Predictions of a model fitted to DFT for materials that may not exist (not simulated directly):

Sc(0001) in contact with Li$_3$PO$_4$(110) (lithiophosphate structure) was studied in ML-r2SCAN+rVV10 (remark: this method failed a lab check), where its separation work equals 0.89 J m-2.
Within ML-RPBE, the (110) face of Ga$_5$Co$_{11}$ in Pm$\bar{3}$m, No. 221 is found to have a RPBE-calculated sulfur adsorption energy ΔE_S* of -1.94 eV.
The (100) surface of Sc4Zr4In in I4/mmm was studied in ML-DFT (PBEsol), where its surface formation energy equals 1.45 J m-2.
C$_{16}$H$_{22}$CuN$_4$O$_{10}$ in P$\bar{1}$, No. 2 was studied in ML-r2SCAN+rVV10, where its m$_h$* equals 22.4 m₀.
Within ML-r2SCAN+rVV10, BaI$_2$(100) [Pnma] with a LiF(100) [Fm$\bar{3}$m] overlayer (remark: this method failed a lab check) is found to have an ideal work of separation (W$_{sep}$) of 0.12 J m-2.
Bi$_3$SnFeN$_2$O$_{12}$ in P$\bar{1}$, No. 2 was studied in ML-DFT (r2SCAN), where its m$_h$* equals 7.2 m₀.
Ag$_3$TiSc$_3$Cs$_8$TeSe$_{11}$ in R$\bar{3}$m, No. 166 was studied in ML-DFT (r2SCAN), where its r2SCAN electronic dielectric constant equals 5.54.
Within ML-hybrid DFT (HSE06), the F$_\text{S}$ defect in NbAg$_3$S$_4$ in P$\bar{4}$3m, No. 215 (remark: further charges may be stable) is found to have an E(+/0) - E$_{VBM}$ of 1.42 eV.